Estimated by a model fitted to DFT

Calculations on the Cu_Hf–Sn_Hf center in m-HfO2 with surrogate DFT-HSE06 yield a pairing energy (> 0 is attractive) for E_F = E_v + E_g/2 of 0.21 eV.